At the ML-HSE06 level, Ca4SnO6 [R-3c] shows an electronic permittivity of 3.47.

At the ML-r2SCAN level, BMg(CN2)N [R3m] shows an electronic permittivity of 3.48.

At the ML-HSE06 level, Ca7NiPb2O12 [Fmm2] shows an electronic permittivity of 3.95.

According to ML-HSE06, PtSeS [P3m1] has an electronic permittivity of 17.0.

At the ML-r2SCAN level, Ra3(AsO4)2 [R-3m] shows an electronic permittivity by r2SCAN of 3.28.

According to ML-r2SCAN, Sr4LaSc3Al12O28 [P3_1] has an electronic permittivity of 3.11.

At the ML-r2SCAN level, CaSi2B2O8 [Pnma] shows an electronic permittivity by r2SCAN of 2.70.

According to ML-r2SCAN+U and HSE06, MnScTiO5 [P-1] has an electronic permittivity of 4.74.

According to ML-HSE06, Sr6Nb6Si2O25 [R32] has an electronic permittivity of 4.04.

According to ML-HSE06, on the structure from r2SCAN, TlAcO3 [P2_1/m] has an electronic permittivity in HSE06 of 4.06.

At the ML-HSE06 level, Rb3BiO3 [C2/m] shows an electronic permittivity of 2.99.

At the ML-HSE06 level, Cr2HgCl8 [C2/c] shows an electronic permittivity of 3.57.

At the ML-r2SCAN level, Ba2Ta2O7 [C2/m] shows an electronic permittivity of 3.03.

According to ML-r2SCAN and r2SCAN+rVV10, indium oxyfluoride [Pbca] has an electronic permittivity of 3.57.

According to ML-HSE06, SrLaCuTaO6 [Pc] has an electronic permittivity of 4.38.

According to ML-r2SCAN and r2SCAN+rVV10, Tl2HfSe3 [P2_1/m] has an electronic permittivity of 9.4.

According to ML-HSE06, YBiCr2O8 [F222] has an electronic permittivity of 5.04.

According to ML-r2SCAN, Sr4Ti3O10 [I4/mmm] has an electronic permittivity of 5.13.

At the ML-r2SCAN level, NaAlGeO4 [P1] shows an electronic permittivity of 2.53.

At the ML-HSE06 level, Tc4Sb3RhCl4 [C2/m] shows an electronic permittivity of 11.0.

According to ML-r2SCAN, KYHf3CN4 [R3m] has an electronic permittivity by r2SCAN of 8.9.

At the ML-HSE06 level, sodium hexatitanate [C2/m] shows an electronic permittivity of 4.31.

According to ML-r2SCAN and r2SCAN+rVV10, CsTl3H4S4 [P-1] has an electronic permittivity of 5.21.

At the ML-HSE06 level, C4H5N [Pnma] shows an electronic permittivity of 2.59.